Estimates, from a fitted model

For each compound: ML-estimated band gap energy [eV]; ML-estimated volume per atom [Å³]
Ba0.95Sr0.05Y2O4, 5.23, 15.56
DyMgO3, 5.47, 11.48
Na0.98K0.02SrSb, 1.28, 31.7
Bi1.77Sb0.23Te0.5Se2.5, 0.30, 29.2
Cs2CdAl(SH)S3, 3.63, 27.4
BaLa2MgS4.8O0.2, 3.02, 24.4
NbFeTe2O8, 2.48, 13.58
LiAlSi3.9Ge0.1Te10, 1.29, 31.6
Cs2In0.14Sn0.93I5.86, 1.19, 44.5
Rh(SiS2)2, 2.04, 19.39
Cu1.7664Ca0.1536O0.78N0.3 (Pn-3m), 1.81, 12.55
WSe1.75O0.25, 1.49, 19.68
ordered MgSi0.5Ge0.5P2, 2.12, 21.3
Cs2AgBi0.41Sb0.59Br6, 2.14, 36.0
Al3TlSb2Se2, 1.26, 27.7
WCu3O4, 1.69, 12.76
LiIn2AgS4, 2.44, 23.3
P0.01As1.99O3, 3.94, 16.06
Co2SrTe4, 0.17, 25.4
LiZnAsS4, 2.60, 21.7
YZnO3, 3.93, 12.70
Pt2TiO4, 1.29, 11.33
CuSbPbS0.26Se2.74, 0.89, 25.4
RbLaS1.25Se0.75, 3.46, 31.5